## AgGaSe2 (101) covered by PrPt2 (111)
ML-r²SCAN+rVV10 with HSE06 band edges results
remark: this method failed a lab check; 4f levels left out
electron barrier: 0.17 eV

## CaTiSiO5 (100) covered by WN (10-10)
ML-r²SCAN+rVV10 with HSE06 band edges results
remark: this method failed a lab check
electron barrier: 0.58 eV

## Li3As (0001) covered by PrCd (100)
ML-r²SCAN+rVV10 with HSE06 band edges results
remark: this method failed a lab check; 4f levels left out
electron barrier: -0.22 eV

## BaZrO3 (100) covered by HfIr3 (111)
ML-r²SCAN+rVV10 with HSE06 band edges results
remark: this method failed a lab check
electron barrier: 1.41 eV

## CaF2 (110) covered by AlB2 (0001)
ML-r²SCAN+rVV10 with HSE06 band edges results
remark: this method failed a lab check
electron barrier: 4.22 eV

## InGaP2 (100) [zincblende (110)] covered by Co2B (110)
ML-r²SCAN+rVV10 with HSE06 band edges results
remark: this method failed a lab check
electron barrier: 0.88 eV

## PbSe (100) covered by V3Sn (100)
ML-r²SCAN+rVV10 with HSE06 band edges results
remark: this method failed a lab check
electron barrier: -0.07 eV

## Sr3GaN3 (0001) covered by Ni3P (110)
ML-r²SCAN+rVV10 with HSE06 band edges results
remark: this method failed a lab check
electron barrier: -0.29 eV

## Ag2MoO4 (110) covered by Co2MnSi (110)
ML-r²SCAN+rVV10 with HSE06 band edges results
remark: this method failed a lab check
electron barrier: 1.74 eV

## P63/mmc Co(0001) on I4/m Ga2Te5(101)
ML-r²SCAN+rVV10 with HSE06 band edges results
remark: this method failed a lab check
electron barrier: 0.63 eV

## Sn2S3 (001) covered by PtGe2 (010)
ML-r²SCAN+rVV10 with HSE06 band edges results
remark: this method failed a lab check
electron barrier: 0.41 eV

## YSF (10-10) covered by Au (100)
ML-r²SCAN+rVV10 with HSE06 band edges results
remark: this method failed a lab check
electron barrier: 1.27 eV